## trigonal AlLa2Pd6 in P-3m1, No. 164
ML-r2SCAN meta-GGA results
interband contribution to ε2 at 3 eV: 14.8

## KAg4F5 in C2/m
ML-r2SCAN shifted to the HSE06 gap results
E_onset (direct absorption, α = 1/μm): 2.53 eV